# A fitted model's guesses for materials that may not exist

ML-r²SCAN predicts that Nd2LuH4 in I4/mmm (remark: 4f levels left out) has an estimated band gap of 0.00 eV.
ML-r2SCAN+rVV10 with HSE06 band edges predicts that P-3m1 La2O2S(0001) on R-3m YOF(0001) has a valence offset (film less substrate) of 1.33 eV.
ML-HSE predicts that the (100) La3ScZnPtO9 surface in Fmm2 (from the bulk band edges) has an ionization energy of 6.02 eV.
ML-HSE predicts that TaSbO4 in Cc has an estimated band gap of 4.06 eV.